Machine-learning estimates for known or invented materials (not first-principles results):

With ML-r²SCAN, we obtain for CaMn3(P2O7)2 (No. 4) an estimated electronic band gap of 3.33 eV.
With ML-r²SCAN, we obtain for NiPd2Si2 (C2) an estimated electronic band gap of 0.00 eV.